| Crystal | Space group | Functional | Result |
|---|---|---|---|
| ML HfSe₂ supported on Tl(101̄0) | - | ML-r2SCAN+rVV10 | unrelaxed W_sep 0.48 J m⁻² |
| hexagonal AlTa₄S₈ | P6₃/mmc, #194 | ML-DFT-HSE06 | predicted electronic band gap 0.00 eV |